{"formula": "Ba0.5Pb0.5Hf0.75Sn0.25O3/KTaxNb1−xO3 (x = 0.25), (001) orientation, at the in-plane lattice constant of NdScO3", "xc": "an ML model of a dielectric-dependent hybrid+SOC", "remark": "this method failed a lab check", "valence band step from KTa0.25Nb0.75O3 to Ba0.5Pb0.5Hf0.75Sn0.25O3 [eV]": 0.40}
{"formula": "Ti6CuAg4Pd2Rh3", "sg": "R-3m", "case": "(01-12) surface", "xc": "ML-DFT (r2SCAN)", "Ead of S using r²SCAN [eV]": -3.00}
{"formula": "P-3m1 HfSe2(0001) on Fm-3m Rb2PtCl6(111)", "xc": "ML-r2SCAN+rVV10", "remark": "this method failed a lab check", "work of separation (WoS) [J/m^2]": 0.25}
{"formula": "Al4Bi2Pt3Pb6Au6", "sg": "P-1, #2", "xc": "ML-hybrid DFT (HSE06)", "predicted E_gap [eV]": 0.00}
{"formula": "amorphous Si56Ir44 oxynitride with 39% N", "xc": "ML-DFT (r2SCAN)", "remark": "a learned potential made the glass", "predicted gap with tail states [eV]": 2.21}
{"formula": "Sr2Zr3O8", "sg": "C2/m, #12", "case": "Nb_Zr center", "xc": "ML-r2SCAN with HSE06 band edges", "remark": "further charges may be stable", "(0/−1) acceptor level above the valence band [eV]": 4.84}
{"formula": "BaNiS2", "sg": "P2_1/c, #14", "case": "(010) surface plane", "xc": "ML-r2SCAN+rVV10", "E_surf [J/m^2]": 0.67}
{"formula": "film of Ir3Y on a-Al2O3", "xc": "ML-DFT (r2SCAN)", "remark": "a learned potential made the glass", "unrelaxed work of separation [J/m^2]": 2.33}
{"formula": "CaLi2SnSe4", "sg": "I222, #23", "xc": "ML-r2SCAN+rVV10", "effective mass of electrons [m_0]": 0.58}
{"formula": "K2Pd2USe4", "sg": "C2/m", "xc": "ML-r2SCAN+rVV10", "E_form [eV per atom]": -1.14}
{"formula": "amorphous Ge16S72Se12", "xc": "ML-r2SCAN+rVV10", "remark": "a learned potential made the glass", "Young's modulus (Y) [GPa]": 10.9}
{"formula": "amorphous Si76H24 (2.146 g/cm3)", "xc": "ML-DFT (r2SCAN)", "remark": "a learned potential made the glass", "εs": 13.5}